Neural-network predictions for known or invented materials

With ML-r2SCAN+D4, we obtain for the (001) facet of PuMg<sub>6</sub>Se<sub>5</sub>S<sub>6</sub> (space group C2/m, No. 12) a VBM depth below vacuum of 6.05 eV. With ML-r2SCAN, we obtain for the (010) facet of CaSbO<sub>3</sub> (space group P2<sub>1</sub>/c, No. 14) a VBM depth below vacuum of 5.28 eV. Calculations on the (110) facet of IF<sub>5</sub> (space group Cmc2<sub>1</sub>, No. 36) with ML-r2SCAN+rVV10 yield a VBM depth below vacuum of 9.41 eV. Calculations on the (100) facet of narsarsukite (TiNa<sub>2</sub>Si<sub>4</sub>O<sub>11</sub>) with ML-r2SCAN yield a VBM depth below vacuum of 6.46 eV. With ML-r2SCAN, we obtain for the (230) facet of beta-HgB<sub>4</sub>O<sub>7</sub> a VBM depth below vacuum of 7.19 eV. Calculations on the (001) facet of Zr<sub>2</sub>LiO<sub>4</sub>F (space group Cmcm, No. 63) with ML-r2SCAN yield a VBM depth below vacuum of 6.75 eV. With ML-r2SCAN, we obtain for the (111) facet of high-pressure UO<sub>3</sub> a VBM depth below vacuum of 7.27 eV. With ML-r2SCAN, we obtain for the (211) facet of ZnTa<sub>2</sub>MgH<sub>2</sub>O<sub>8</sub> (space group Aea2, No. 41) a VBM depth below vacuum of 6.88 eV.